Wherever a method is named below, the value is a machine-learned estimate of what it would give, not a calculation or measurement. Some random noise has been added.

Within the ML-estimated HSE06 approximation, the complex binding energy (sum of the two neutral formation energies minus that of the neutral pair) for the Sn-on-Si substitution in the first coordination shell of the Si vacancy in α-quartz SiO2 takes the value 1.8 eV.
ML-estimated HSE06 predicts the defect binding energy (pair and separate parts all uncharged, positive means bound) for a pair of adjacent defects in monolayer MoS2 comprising one Ru atom adsorbed on the sheet and one Y atom in place of a host Mo atom to be about 2.0 eV.
Using ML-estimated HSE06, we find that the binding energy (energy released when two neutral defects form a neutral pair) for one Au atom in an interstitial position adjacent to the F-on-O substitution in cuprite Cu2O is about 3.0 eV.
Applied to an empty Se lattice site and substitutional O on the Se site side by side in monolayer MoSe2 (remark: all defects neutral), ML-estimated HSE06 gives the defect-pair binding energy as 0.53 eV.
The short answer is that the ML-estimated HSE06 neutral-state binding energy for a complex of one Zn atom in place of a host In atom and Mn at a site normally held by In at nearest-neighbour separation in InP is 0.4 eV.
The ML-estimated HSE06 value of the binding energy (drop in energy from two distant neutral defects to one neutral pair) for the nearest-neighbour configuration of one W atom in an interstitial position and a single Pd interstitial in bulk 2H-WSe2 is 0.2 eV.
ML-estimated HSE06 puts the pairwise binding energy for a pair of adjacent defects in SnO2 (P42/mnm) comprising the Zn_i defect and one Br atom in place of a host O atom (remark: all defects neutral) at -0.6 eV.
With ML-estimated HSE06, the neutral-pair binding energy for the nearest-neighbour configuration of one Ti atom in place of a host La atom and Mo occupying one La site in hexagonal La2O3 is 0.14 eV.
ML-estimated HSE06 | a single Al interstitial immediately neighbouring a single As atom replacing W in bulk 2H-WS2 | neutral-pair binding energy (positive when the pair is more stable than its separate neutral parts) | 2.4 eV
In the case of a single Nb interstitial and Mn substituting for Hf side by side in HfSiO4 (I41/amd), the binding energy (energy released when two neutral defects form a neutral pair) from ML-estimated HSE06 is 9.5 eV.
Estimated pair dissociation energy (energy needed to split the neutral pair into isolated neutral defects) for a pair of adjacent defects in GaAs (F-43m) comprising a vacancy on the Ga sublattice and the P_Ga substitutional defect (ML-estimated HSE06): 2.5 eV.
The ML-estimated HSE06 functional places the defect-pair binding energy (all species neutral, positive for attraction) for Te on the P sublattice and a single C atom replacing In side by side in InP (F-43m) at 1.3 eV.
The predicted defect-defect binding energy for a complex of a single Mo interstitial and one Si atom in place of a host O atom at nearest-neighbour separation in ZrO2 (P21/c) (remark: all defects neutral), using ML-estimated HSE06, is 2.4 eV.
With ML-estimated HSE06, the neutral-pair binding energy (positive when the pair is more stable than its separate neutral parts) for InGaAs2 containing the Zn interstitial and the La_In substitutional defect as nearest neighbours is about 0.84 eV.
This section concerns one Fe atom in place of a host Zn atom next to Co on the Zn sublattice in ZnSe (F-43m) (remark: all defects neutral), whose pairwise binding energy in ML-estimated HSE06 is about 1.1 eV.
Turning to substitutional Br on the O site and interstitial Fe in adjacent positions in the BeO lattice, the ML-estimated HSE06 binding energy (energy released when two neutral defects form a neutral pair) amounts to -0.84 eV.
With exchange and correlation described by ML-estimated HSE06, the association energy (energy released on pairing, with all species neutral) for an adsorbed F atom and an adsorbed O atom in adjacent positions in the monolayer MoSe2 lattice is about 0.2 eV.
The binding energy (separated minus paired, all defects neutral) obtained with ML-estimated HSE06 for zinc-blende GaSb in which the Sb monovacancy has captured the Cu_i defect is 2.6 eV.
